Estimates for ideal, clean interfaces

With ML-r2SCAN+rVV10, we obtain for NiMnSb(100)/Zn(0001) an ideal work of separation of 2.26 J/m^2.

Calculations on TiN(100)/YPo(100) with ML-r2SCAN+rVV10 yield an ideal work of separation of 0.75 J/m^2.